Surrogate-model predictions

crystal & symmetry & system & method & stabilization energy of the pair in La_Hf(0) + Li_Hf(+1) → La_Hf–Li_Hf(+1) [eV] \\
\hline
HfO2 & Pca21 & La_Hf-Li_Hf complex & estimated HSE06 & 1.31 \\